Rough figures, taken from calculations and perturbed at random.

With approximate DFT-HSE06, the pair binding energy (neutral defects, positive = bound) for the vacancy–copper complex (V_O–Cu_Zn) in wurtzite ZnO is about -0.28 eV.
With exchange and correlation described by approximate DFT-HSE06, the pair binding energy (neutral defects, positive = bound) for the vacancy–nitrogen complex (V_Se–N_Se) in 2H-WSe2 is about 1.18 eV.
Approximate DFT-HSE06 pair binding energy (neutral defects, positive = bound) for the sulfur–arsenic complex (S_O–As_Si) in α-quartz SiO2: 1.2 eV.
The approximate DFT-HSE06 result for the pair binding energy (neutral defects, positive = bound) of the yttrium–fluorine complex (Y_Zr–F_O) in monoclinic ordered Hf0.5Zr0.5O2 (Pc, chemically ordered alloy) is 5.46 eV.
The value we adopt for the approximate DFT-HSE06 pair binding energy (neutral defects, positive = bound) of La on Hf's site next to Y on Hf's site in HfO2 (Pca21) is about 1.5 eV.
If approximate DFT-HSE06 is used for the fluorine–boron complex (F_i–B_Ge) in diamond-cubic Ge, the resulting pair binding energy (neutral defects, positive = bound) is about 1.49 eV.
At the approximate DFT-HSE06 level, the pair binding energy (neutral defects, positive = bound) for the lithium–nitrogen complex (Li_i–N_O) in quartz (SiO2) (P3221) is 5.52 eV.
Based on approximate DFT-HSE06, the pair binding energy (neutral defects, positive = bound) for O on N's site next to a vacancy of N in beta-Si3N4 (P63/m) (remark: the host may rearrange around O_N(0)) is estimated at 2.5 eV.
For the oxygen–bismuth complex (O_i–Bi_Si) in diamond cubic Si (Fd-3m), the pair binding energy (neutral defects, positive = bound) expected from approximate DFT-HSE06 is 0.1 eV.
Using approximate DFT-HSE06, we find that the pair binding energy (neutral defects, positive = bound) for the hydrogen–strontium complex (H_i–Sr_La) in A-type La2O3 is about 4.88 eV.
For a system consisting of Re on Mo's site next to Se on S's site in 2H-MoS2 (P63/mmc) (remark: the donor level of Re_Mo is probably too deep), the approximate DFT-HSE06 pair binding energy (neutral defects, positive = bound) is -0.2 eV.
The table lists the approximate DFT-HSE06 pair binding energy (neutral defects, positive = bound) for Al on Si's site next to interstitial H in HfSiO4 (I41/amd) as about 6.5 eV.
Turning to the yttrium–nitrogen complex (Y_Sn–N_O) in alpha-SnO (remark: N_O–Y_Sn(0) has rearranged away from the named sites), the approximate DFT-HSE06 pair binding energy (neutral defects, positive = bound) amounts to 0.20 eV.
For the hydrogen–indium complex (H_i–In_Zn) in wurtzite ZnO, the pair binding energy (neutral defects, positive = bound) at the approximate DFT-HSE06 level of theory is -0.16 eV.
Property: pair binding energy (neutral defects, positive = bound); system: the nitrogen–indium complex (N_O–In_Ga) in beta-Ga2O3 (C2/m); approximate DFT-HSE06 value: about -0.25 eV.
Here the pair binding energy (neutral defects, positive = bound) for the indium–carbon complex (In_Ga–C_O) in beta-Ga2O3 is given by approximate DFT-HSE06 as -0.3 eV.
The pair binding energy (neutral defects, positive = bound) that approximate DFT-HSE06 assigns to the germanium–germanium complex (Ge_C–Ge_C) in cubic C (Fd-3m) is -2.33 eV.
Based on approximate DFT-HSE06, the pair binding energy (neutral defects, positive = bound) for the magnesium–carbon complex (Mg_Hf–C_O) in monoclinic HfO2 (P21/c) is estimated at 5.06 eV.
